Estimates for ideal, clean interfaces

* tetragonal BaNb4O6(001) deposited on orthorhombic Ta5B6(111): ML-predicted r2SCAN+rVV10 work of separation 1.89 J/m^2
* antiperovskite Sr3BiN(110) deposited on skutterudite IrSb3(110): ML-predicted r2SCAN+rVV10 work of separation 1.45 J/m^2
* hexagonal Ni3N(0001) deposited on tetragonal V5Si3(110): ML-predicted r2SCAN+rVV10 work of separation 5.14 J/m^2
* bcc Mo(110) deposited on orthorhombic Hf3AlN(010): ML-predicted r2SCAN+rVV10 work of separation 4.93 J/m^2
* tetragonal Cs2HgO2(110) deposited on orthorhombic Li2PdO2(001): ML-predicted r2SCAN+rVV10 work of separation 0.8 J/m^2
* cubic LaRu2(100) deposited on pyrochlore La2Sn2O7(100): ML-predicted r2SCAN+rVV10 (remark: this method failed a lab check: work of separation) work of separation 4.03 J/m^2
* P63/mmc WB2(10-12) on Pmc21 ScAlN2(100) [wurtzite (11-20)]: ML-predicted r2SCAN+rVV10 (remark: this method failed a lab check: work of separation) work of separation 2.16 J/m^2
* Cmcm TaB(001) on I4/mcm Hf2Ge(101): ML-predicted r2SCAN+rVV10 work of separation 4.33 J/m^2
* Pnma SrRuO3(100) on Cmcm LaRh(010): ML-predicted r2SCAN+rVV10 work of separation 2.94 J/m^2
* tetragonal CuAu(001) deposited on tetragonal ZrH2(101): ML-predicted r2SCAN+rVV10 work of separation 2.73 J/m^2
* α-Pt2Si(112) deposited on hexagonal YGa2(10-11): ML-predicted r2SCAN+rVV10 work of separation 2.77 J/m^2
* CaSnO3(001) (orthorhombic perovskite type)/Rh(001) interface: ML-predicted r2SCAN+rVV10 (remark: this method failed a lab check: a work of adhesion's change between two substrates) work of separation 2.29 J/m^2
* chalcopyrite CuAlTe2(001) deposited on zinc-blende AlSb(100): ML-predicted r2SCAN+rVV10 work of separation 1.89 J/m^2
* I4/mmm Y2BiO2(103) on Cmcm ZrGe2(021): ML-predicted r2SCAN+rVV10 work of separation 1.55 J/m^2
* tetragonal W2B(101) deposited on cubic AgCl(100): ML-predicted r2SCAN+rVV10 (remark: this method failed a lab check: work of separation) work of separation 1.75 J/m^2
* cubic LaSn3(100) deposited on orthorhombic V2B3(010): ML-predicted r2SCAN+rVV10 work of separation 3.26 J/m^2